Surrogate-model predictions

{"formula": "TaAs2(20-1)/orthorhombic BaTiO3(010) junction", "xc": "estimated r²SCAN+rVV10", "remark": "this method failed a lab check: work of separation", "work of separation [J/m²]": 0.98}
{"formula": "NbAs(001)/YSi(010) junction", "xc": "estimated r²SCAN+rVV10", "work of separation [J/m²]": 2.59}
{"formula": "InTe(110)/LaCuO3(11-20) junction", "xc": "estimated r²SCAN+rVV10", "work of separation [J/m²]": 1.37}
{"formula": "NbP(103)/CrB4(100) junction", "xc": "estimated r²SCAN+rVV10", "work of separation [J/m²]": 3.66}
{"formula": "Fm-3m Pt(110) on P63/mmc Ti2AlN(0001)", "xc": "estimated r²SCAN+rVV10", "work of separation [J/m²]": 6.05}
{"formula": "P63/mmc Hf(10-11) on I41/amd ScPO4(100)", "xc": "estimated r²SCAN+rVV10", "remark": "this method failed a lab check: work of separation", "work of separation [J/m²]": 1.62}
{"formula": "P6322 Ni3N(11-21) on Fm-3m GeTe(110)", "xc": "estimated r²SCAN+rVV10", "remark": "this method failed a lab check: work of separation", "work of separation [J/m²]": 1.84}
{"formula": "Al(110)/HfPdSn(110) junction", "xc": "estimated r²SCAN+rVV10", "remark": "this method failed a lab check: work of separation", "work of separation [J/m²]": 2.23}
{"formula": "ZrSi(111)/HfSe2(0001) junction", "xc": "estimated r²SCAN+rVV10", "remark": "this method failed a lab check: work of separation", "work of separation [J/m²]": 0.68}
{"formula": "Zr2InN(10-10)/hexagonal La(0001) junction", "xc": "estimated r²SCAN+rVV10", "work of separation [J/m²]": 1.76}
{"formula": "hexagonal Co(0001)/Li2Te(110) junction", "xc": "estimated r²SCAN+rVV10", "remark": "this method failed a lab check: work of separation", "work of separation [J/m²]": 1.09}
{"formula": "K(100)/triclinic HfZrO4(001) [baddeleyite (001)] junction", "xc": "estimated r²SCAN+rVV10", "remark": "this method failed a lab check: work of separation", "work of separation [J/m²]": 0.66}
{"formula": "LaPd3(111)/Ti3InN(100) junction", "xc": "estimated r²SCAN+rVV10", "work of separation [J/m²]": 2.58}
{"formula": "Fd-3m LaNi2(110) on Im-3m Li(110)", "xc": "estimated r²SCAN+rVV10", "work of separation [J/m²]": 1.51}
{"formula": "K3AuO(110)/cubic ZnS(110) junction", "xc": "estimated r²SCAN+rVV10", "work of separation [J/m²]": 0.63}
{"formula": "Mo2N(100)/Ag2ZnSiS4(010) junction", "xc": "estimated r²SCAN+rVV10", "remark": "this method failed a lab check: work of separation", "work of separation [J/m²]": 1.37}
{"formula": "Ru5Si3(010)/BaO(100) junction", "xc": "estimated r²SCAN+rVV10", "remark": "this method failed a lab check: work of separation", "work of separation [J/m²]": 1.57}
{"formula": "ZnIn2Se4(100)/RbMnF3(100) junction", "xc": "estimated r²SCAN+rVV10", "work of separation [J/m²]": 0.28}
{"formula": "PdTe(10-10)/Ta3Al2C(110) junction", "xc": "estimated r²SCAN+rVV10", "work of separation [J/m²]": 2.88}
{"formula": "Ta(110) on La2SiO5(−101)", "xc": "estimated r²SCAN+rVV10", "remark": "this method failed a lab check: a work of adhesion's change between two substrates", "work of separation [J/m²]": 1.58}
{"formula": "Fm-3m HgF2(111) on Pnma YCuS2(001)", "xc": "estimated r²SCAN+rVV10", "work of separation [J/m²]": 0.49}
{"formula": "Os(0001)/V3Sn(100) junction", "xc": "estimated r²SCAN+rVV10", "work of separation [J/m²]": 4.77}
{"formula": "Ca(110)/TiC(100) junction", "xc": "estimated r²SCAN+rVV10", "work of separation [J/m²]": 1.42}
{"formula": "P21/c TaON(100) on I4/mmm CaO2(001)", "xc": "estimated r²SCAN+rVV10", "work of separation [J/m²]": 0.98}